Estimated by a model fitted to DFT

I-42m V3S(100) on P6/mmm NbAu2(10-11) | ML-predicted r2SCAN+rVV10 | work of separation: 3.45 J/m²
ZrSiS(001)/LaSe(100) junction | ML-predicted r2SCAN+rVV10 | work of separation: 1.13 J/m²
Nb3Sn(110)/NiB(010) junction | ML-predicted r2SCAN+rVV10 | work of separation: 3.86 J/m²
Pd2B(101)/Sr2Ge(001) junction | ML-predicted r2SCAN+rVV10 (remark: this method failed a lab check: work of separation) | work of separation: 2.03 J/m²
TaB2(10-12)/Sm(0001) junction | ML-predicted r2SCAN+rVV10 | work of separation: 3.44 J/m²
NdZn(110)/Au(100) junction | ML-predicted r2SCAN+rVV10 | work of separation: 2.95 J/m²
P63/mmc Nb2GaC(0001) on Pm-3m YbPd(111) | ML-predicted r2SCAN+rVV10 | work of separation: 3.46 J/m²
YGa2(0001)/Ho(0001) junction | ML-predicted r2SCAN+rVV10 | work of separation: 2.91 J/m²
Pnnm Zr2Se(110) on I4/mmm SrO2(001) | ML-predicted r2SCAN+rVV10 (remark: this method failed a lab check: work of separation) | work of separation: 5.79 J/m²
AlP(110)/Li2Te(110) junction | ML-predicted r2SCAN+rVV10 | work of separation: 0.5 J/m²
ScPd3(110)/HfB2(11-20) junction | ML-predicted r2SCAN+rVV10 | work of separation: 4.09 J/m²
GaP(111)B/AlAs(111)B junction | ML-predicted r2SCAN+rVV10 | work of separation: 1.74 J/m²
Mo3Te4(10-11)/NdZn(100) junction | ML-predicted r2SCAN+rVV10 | work of separation: 2.02 J/m²
P63/mmc Ta2GaC(0001) on F-43m YPtSb(110) | ML-predicted r2SCAN+rVV10 (remark: this method failed a lab check: work of separation) | work of separation: 3.14 J/m²
SrF2(111)/CaMg2Bi2(0001) junction | ML-predicted r2SCAN+rVV10 | work of separation: 0.62 J/m²
PrB6(111)/InF3(01-12) junction | ML-predicted r2SCAN+rVV10 (remark: this method failed a lab check: work of separation) | work of separation: 0.9 J/m²
Pnma FeB(210) on P4/mmm CoPt(001) | ML-predicted r2SCAN+rVV10 | work of separation: 4.44 J/m²
Fm-3m Ag(110) on P42/mnm MoO2(001) | ML-predicted r2SCAN+rVV10 | work of separation: 1.27 J/m²
P-3m1 PdTe2(0001) on P4/mmm TiAlN2(001) [rock salt (100)] | ML-predicted r2SCAN+rVV10 | work of separation: 1.51 J/m²
P4/nmm AgLaOS(001) on P63/mmc BN(0001) | ML-predicted r2SCAN+rVV10 | work of separation: 0.43 J/m²
Pn-3m SiC2N4(100) on I4/mmm Na4OI2(001) | ML-predicted r2SCAN+rVV10 | work of separation: 0.36 J/m²
Ba2OTe(001)/LuN(100) junction | ML-predicted r2SCAN+rVV10 | work of separation: 0.42 J/m²
Fm-3m LaSe(100) on F-43m NiMnSb(110) | ML-predicted r2SCAN+rVV10 | work of separation: 1.49 J/m²
Cmcm CaAg(010) on P4/nmm LaOF(101) | ML-predicted r2SCAN+rVV10 (remark: this method failed a lab check: work of separation) | work of separation: 0.73 J/m²